| formula | symmetry | method | E [GPa] |
|---|---|---|---|
| orthorhombic Bi1 O6 Y3 | Amm2, orthorhombic | ML-DFT (r2SCAN) | 141 |
| monoclinic Cd5 S4 Te1 | P2₁/c, monoclinic | ML-DFT (r2SCAN) | 40.6 |
| cubic Lu1 Rh1 Sn1 | F4̄3m, cubic | ML-DFT (r2SCAN) | 104 |
| Ba2YF2 | I4/mmm | ML-r2SCAN+rVV10 | 38.5 |
| Ti2Te3 | P-31c | ML-DFT (r2SCAN) | 82 |
| rhombohedral H6 Rb1 Ta1 | R3̄, rhombohedral | ML-r2SCAN+rVV10 | 31.6 |
| triclinic Li3 Ni5 O32 Si2 Ti14 | P1, triclinic | ML-r2SCAN+U | 178 |
| monoclinic As1 H4 N5 Sb5 Zr9 | P2₁/c, monoclinic | ML-r2SCAN+D4 | 93 |